Neural-network predictions for materials that may not exist (not simulated directly):

With ML-r2SCAN, we obtain for Co5Rh (Cm, no. 8) an imaginary permittivity ε″ at 633 nm of 32.5. Calculations on Hf6Mn4In5Ru5 (Cm, no. 8) with ML-r2SCAN yield an imaginary permittivity ε″ at 633 nm of 21.1. Calculations on Sc4CuGeAu2 (Cmmm) with ML-r2SCAN yield an imaginary permittivity ε″ at 633 nm of 11.5. Calculations on Ca4InGa2Ni9 (P42nm, no. 102) with ML-r2SCAN yield an imaginary permittivity ε″ at 633 nm of 15.0. With ML-r2SCAN+rVV10, we obtain for TaIn3Sn2Bi10 (P4/mmm, no. 123) an imaginary permittivity ε″ at 633 nm of 27.5. Calculations on CaPtGe3 (I4mm, no. 107) with ML-r2SCAN yield an imaginary permittivity ε″ at 633 nm of 16.2. With ML-r2SCAN, we obtain for LaLuTi3Ge3Ir7 (P63mc, no. 186) an imaginary permittivity ε″ at 633 nm of 23.7. With ML-r2SCAN, we obtain for Pu3Co (Pm-3m, no. 221) an imaginary permittivity ε″ at 633 nm of 30.9.